Output of a DFT surrogate for known or invented materials (not first-principles results).

We ran ML-DFT (r2SCAN) on the a-SiO2–N3Cu interface (remark: a learned potential made the glass; this method failed a lab check) and found that its EWF is 3.97 eV.